Estimates from a network trained on simulations for known or invented materials (not first-principles results).

Calculations on the (111) Y4LiGe4 surface (space group Pnma) with ML-r²SCAN yield a workfunction of 3.24 eV.

Calculations on the (112) CuTi8C4 surface (space group C2/m) with ML-r²SCAN yield a workfunction of 3.81 eV.

Calculations on the (100) Tc3CoSr3 surface (space group Cmcm) with ML-r²SCAN yield a workfunction of 2.44 eV.

Calculations on the (21-30) GaZr3 surface (space group P6_3/mmc) with ML-GGA-PBEsol yield a workfunction of 3.70 eV.